| formula | space group | method | result |
|---|---|---|---|
| RhInI6 | C2 | ML-r2SCAN | electronic part of the relative permittivity at the r²SCAN level 6.10 |
| TiCl2F | Immm | ML-HSE06, on the structure from r²SCAN+U | ε∞ 3.31 |
| TiYSbO6 | P312 | ML-r²SCANh | ε∞ 4.05 |
| ZnMgGeO4 | P4122 | ML-r2SCAN | ε∞ 3.55 |
| Mn2Zn4Li2Si4O15 | Imm2 | ML-HSE06 | ε∞ 2.83 |
| Na2ZnAg5F9 | Cm | ML-HSE06 | ε∞ 2.74 |
| Al2LiNaTe4 | Pc | ML-r²SCAN and PBEsol | ε∞ 5.65 |
| Nb5TaK6O18 | Pmm2 | ML-HSE06 | ε∞ 4.50 |
| Zn2O5S | C2/m | ML-HSE06 | ε∞ 2.76 |
| TaVO5 | Cc | ML-r²SCANh | ε∞ 4.39 |
| Ga2Ge2AsTe | P-3m1 | ML-r²SCAN and r²SCAN+rVV10 | ε∞ 11.5 |
| C10H11NOS | P-1 | ML-r2SCAN | ε∞ 3.02 |
| Rb8SbP2PdAu4 | Fmmm | ML-r2SCAN | ε∞ 6.92 |
| Al2Th3BSb3O18 | P-42m | ML-HSE06 | ε∞ 3.77 |
| SrPbCl6 | P21 | ML-r²SCAN and HSE06 | ε∞ 3.37 |
| TiTeO4 | Cmc21 | ML-HSE06, on the structure from HSEsol | electronic contribution to the relative permittivity at the HSE06 level 4.95 |
| TiZrSc2Y2Sr2O12 | Pc | ML-r2SCAN | ε∞ 4.53 |
| Sr3Sc2O6 | I4/mmm | ML-HSE06 | ε∞ 3.59 |
| V2Li3Na6PO12 | P-1 | ML-r²SCANh | ε∞ 2.66 |
| boron arsenate | C2/c | ML-r2SCAN | electronic part of the relative permittivity at the r²SCAN level 2.94 |
| Pr3ReSi2PtO14 | Cc | ML-r²SCAN+U and HSE06 | ε∞ 4.06 |
| EuBaF5 | C2/c | ML-HSE06 | ε∞ 2.35 |
| GdBTe3 | P63cm | ML-r2SCAN | ε∞ 8.8 |
| Al2Cs2OSe3 | P21 | ML-r2SCAN | electronic part of the relative permittivity at the r²SCAN level 3.53 |
| In4SiSb2Te | I-42m | ML-r2SCAN | electronic part of the relative permittivity at the r²SCAN level 13.7 |
| Y8Si3Se9O36 | P63/m | ML-r2SCAN | ε∞ 3.20 |
| TiSrGeO5 | I-4m2 | ML-HSE06 | ε∞ 3.96 |
| Ti3Mn4Nb3P4O26 | C2/m | ML-HSE06 | ε∞ 3.91 |
| MnNiZnO4 | Imma | ML-HSE06 | ε∞ 5.35 |
| TlNbZrCe3O12 | P-1 | ML-r2SCAN | electronic part of the relative permittivity at the r²SCAN level 6.20 |
| Tl3AgBe2F8 | P-3m1 | ML-r2SCAN | electronic part of the relative permittivity at the r²SCAN level 2.96 |
| K3NaMnCl6 | P21 | ML-HSE06 | ε∞ 2.50 |